Machine-learning estimates, not calculations

| compound | functional | remark | work of separation [J/m²] |
|---|---|---|---|
| Pm-3m LaPb3(111) on R-3m Pt3Te4(0001) | ML-r2SCAN+rVV10 | - | 0.92 |
| Ru₅Si₃(010)/KLaS₂(101̄1) | ML-r2SCAN+rVV10 | this method failed a lab check: work of separation | 1.18 |
| Pd₃S(001)/A15 W(111) | ML-r2SCAN+rVV10 | - | 4.64 |
| Ni₃Si(100)/ZnGeP₂(100) | ML-r2SCAN+rVV10 | this method failed a lab check: work of separation | 2.88 |